Properties predicted by machine learning for possibly hypothetical materials (not simulated directly)

Calculations on amorphous As83La17 oxide with ML-r²SCAN (remark: a learned potential made the glass) yield an estimated gap with tail states of 3.37 eV. With ML-r²SCAN, we obtain for La$_{15}$Bi$_{3}$TeO$_{30}$ (P4/nbm) an E$_{form}$ of -3.12 eV per atom. Calculations on CdSn2O5 (Pbam) with ML-r²SCAN yield an electronic dielectric permittivity ε$_{el}$ (r2SCAN meta-GGA) of 4.29. With ML-r2SCAN+rVV10, we obtain for Cs4Zn2SnGeTe8 (F222) a bulk elastic modulus of 16.2 GPa. Calculations on K(110) on K-ended KMgF3(001) (cubic perovskite structure) with ML-r2SCAN+rVV10 with HSE06 band edges yield a Schottky barrier Φ$_{n}$ of 2.23 eV. With ML-r2SCAN+rVV10, we obtain for KErSiS$_{4}$ (P2$_{1}$2$_{1}$2$_{1}$) (temp. 300 K) a phonon thermal conductivity of the isotopically pure crystal of 1.10 W/mK. Calculations on a hexagonal NbAu$_{2}$(10-10)/orthorhombic Sb$_{2}$Se$_{3}$(100) Schottky contact with ML-r2SCAN+rVV10 with HSE06 band edges (remark: this method failed a lab check) yield a Schottky barrier Φ$_{n}$ of 0.60 eV. With ML-r2SCAN+rVV10, we obtain for cubic RbCl(100) with a cubic Pd(100) overlayer, lattice match 2 (remark: this method failed a lab check) an ideal work of separation (W$_{sep}$) of 0.61 J/m². Calculations on Fd-3m LaPt2(100) on P4mm PbTiO3(100) with ML-r2SCAN+rVV10 with HSE06 band edges (remark: this method failed a lab check) yield a Schottky barrier Φ$_{n}$ of 0.25 eV. With ML-r²SCAN, we obtain for Er$_{2}$(C$_{2}$O$_{4}$)(HAsO$_{3}$)$_{2}$·4H$_{2}$O (P-1) an ε$_{s}$ of 6.38. Calculations on a hexagonal NbSe$_{2}$(0001)/trigonal Te(10-10) Schottky contact with ML-r2SCAN+rVV10 with HSE06 band edges (remark: this method failed a lab check) yield a Schottky barrier Φ$_{n}$ of 0.57 eV. Calculations on Pm-3m AuZn(110) on Fm-3m BaO(100) with ML-r2SCAN+rVV10 with HSE06 band edges (remark: this method failed a lab check) yield a Schottky barrier Φ$_{n}$ of 1.21 eV. With ML-r²SCAN, we obtain for BePt on a ZrO$_{2}$ substrate, interfacial oxygen 4.5 nm⁻² (remark: a learned potential made the glass) a work of separation with slabs frozen at the interface geometry of 4.23 J/m². Calculations on a TaN(11-20) (P-62m)/tetragonal SnF$_{4}$(001) Schottky contact with ML-r2SCAN+rVV10 with HSE06 band edges (remark: this method failed a lab check) yield a Schottky barrier Φ$_{n}$ of 0.39 eV. Calculations on a v$_{O}$ center in harmunite (calcium ferrite) with ML-r2SCAN with HSE06 band edges (remark: further charges may be stable) yield a (0/-) defect level above the top of the valence band of 2.80 eV. Calculations on La$_{3}$Al$_{15}$Ni$_{3}$Ag$_{2}$Pt (Cmmm) with ML-r²SCAN yield an estimated energy gap of 0.00 eV.